Estimates for ideal, clean interfaces

| compound | functional | remark | result |
|---|---|---|---|
| Pm-3m TiRu(100) on Fm-3m Rh(100) | ML-predicted r²SCAN+rVV10 | - | ideal work of separation (W_sep) 6.03 J/m² |
| iridium oxide (110) (rutile structure) covered by sodium(110) | ML-predicted r²SCAN+rVV10 | this method has passed no lab check, and failed one on pairs that react | separation work 2.2 J/m² |
| I41/amd YSi2(103) on C2/m CuAl(10-1) | ML-predicted r²SCAN+rVV10 | - | ideal work of separation (W_sep) 2.15 J/m² |
| magnesium(0001) (P6_3/mmc) covered by niobium diantimonide (10-1) (C2/m) | ML-predicted r²SCAN+rVV10 | - | ideal work of separation (W_sep) 1.12 J/m² |
| lanthanum dihydride (111) (Fm-3m) covered by Ta2AlC(0001) (P6_3/mmc) | ML-predicted r²SCAN+rVV10 | - | ideal work of separation (W_sep) 2.48 J/m² |
| nickel ditelluride (0001) (P-3m1) covered by Pt2B(10-10) (P6_3/mmc) | ML-predicted r²SCAN+rVV10 | - | ideal work of separation (W_sep) 1.49 J/m² |
| rhodium silicide (001) (FeSi structure) covered by osmium(0001) | ML-predicted r²SCAN+rVV10 | this method has passed no lab check, and failed one on pairs that react | separation work 4.05 J/m² |
| P63/mmc Tc(10-10) on Fd-3m Ge(100) | ML-predicted r²SCAN+rVV10 | this method failed a lab check: work of separation | ideal work of separation (W_sep) 3.03 J/m² |